Estimates from a network trained on simulations for materials that may not exist (not calculations).

## amorphous silicon-arsenic-tellurium-selenium (18 at.% Si, 6 at.% As, 14 at.% Te and 62 at.% Se)
ML-HSE06 results
remark: a learned potential made the glass
predicted Eg (without band tails): 2.21 eV